crystal	theory	remark	separation work [J/m²]
Ga(010)–Sn-terminated Zr₂SnC(0001) interface	ML-r2SCAN+rVV10	this method failed a lab check	1.9
W(110) on TaSi2(0001) (C40 structure)	ML-r2SCAN+rVV10	this method failed a lab check	5.4
Li(110)–WB(110) interface	ML-r2SCAN+rVV10	this method failed a lab check	2.4
Re(0001)–La₂SiO₅(100) interface	ML-r2SCAN+rVV10	this method failed a lab check	1.2
CoAl(110)–polar orthorhombic hafnia-structured ZrO₂(110) interface	ML-r2SCAN+rVV10	this method failed a lab check	1.7
CuZn(110)–LiCl(110) interface	ML-r2SCAN+rVV10	this method failed a lab check	0.4
TiN(001) on BaWO4(001) (scheelite structure)	ML-r2SCAN+rVV10	this method failed a lab check	0.7
Ni(111)–NaF(001) interface	ML-r2SCAN+rVV10	this method failed a lab check	0.4
Y(0001)–SrMoO₄(112) interface	ML-r2SCAN+rVV10	this method failed a lab check	2.5
Pd(001) on Ta-ended TaB2(0001) (aluminium diboride structure)	ML-r2SCAN+rVV10	this method failed a lab check	5.7
Y(0001)–Al-terminated Ti₂AlN(0001) interface	ML-r2SCAN+rVV10	this method failed a lab check	2.7
Bi(0001) on Zr-ended ZrB2(0001) (aluminium diboride structure)	ML-r2SCAN+rVV10	this method failed a lab check	1.8
CuAu(101) on ZrO2(001) (baddeleyite structure)	ML-r2SCAN+rVV10	this method failed a lab check	1.0
Co(0001)–rutile-structured TiO₂(110) interface	ML-r2SCAN+rVV10	this method failed a lab check	1.4
Pb(111)–Ru-terminated RuSi(111) interface	ML-r2SCAN+rVV10	this method failed a lab check	1.7
Zr(0001)–La₂O₃(0001) interface	ML-r2SCAN+rVV10	this method failed a lab check	1.7
Ni(111)–ReB₂(10−10) interface	ML-r2SCAN+rVV10	this method failed a lab check	4.9
Ga(010)–ReB₂(11−20) interface	ML-r2SCAN+rVV10	this method failed a lab check	3.3
Re(0001) on MgTiO3(0001) (ilmenite structure)	ML-r2SCAN+rVV10	this method failed a lab check	1.0
Pb(111)–CuAlO₂(01−12) interface	ML-r2SCAN+rVV10	this method failed a lab check	0.6
Ba(110)–YF₃(010) interface	ML-r2SCAN+rVV10	this method failed a lab check	0.5
Cu(001) on KBr(001) (rock salt structure)	ML-r2SCAN+rVV10	this method failed a lab check	0.4
CuPd(110) on LiTaO3(11−20) (lithium niobate structure)	ML-r2SCAN+rVV10	this method failed a lab check	1.2
Co(0001)–Zr-terminated SrZrO₃(101) interface	ML-r2SCAN+rVV10	this method failed a lab check	1.5